These calculated values have been blurred a little, so none is exact

Task: estimate the approximate HSE06 result for the La_Hf-W_Hf associate in ordered Hf0.5Zr0.5O2 (Pc, #7) (alloy in an ordered configuration).
Answer: binding energy (positive if they attract) (La_Hf(-1) + W_Hf(-1) → La_Hf–W_Hf(-2)) 0.13 eV